MnP3Sr3 (C2/m, no. 12) was studied in ML-r²SCAN, where its imaginary dielectric function ε_2 (interband only) at 0.5 eV equals 9.1.
Within ML-r²SCAN, AlCuGaZn (F-43m, no. 216) is found to have an imaginary dielectric function ε_2 (interband only) at 0.5 eV of 55.
In5Y2Zn3 (P-4m2, no. 115) was studied in ML-r²SCAN, where its imaginary dielectric function ε_2 (interband only) at 0.5 eV equals 63.
Within ML-r²SCAN, AuCo4Zr5 (P4/mmm, no. 123) is found to have an imaginary dielectric function ε_2 (interband only) at 0.5 eV of 63.
Within ML-r²SCAN, Ge2Pd2Sm (I4/mmm, no. 139) is found to have an imaginary dielectric function ε_2 (interband only) at 0.5 eV of 39.8.
In2Nb4Ta5 (C2/m, no. 12) was studied in ML-r²SCAN, where its imaginary dielectric function ε_2 (interband only) at 0.5 eV equals 101.
Mg11RhY (C2/m, no. 12) was studied in ML-r²SCAN, where its imaginary dielectric function ε_2 (interband only) at 0.5 eV equals 121.
Within ML-r²SCAN, LaIrTi3 (I4mm) is found to have an imaginary dielectric function ε_2 (interband only) at 0.5 eV of 73.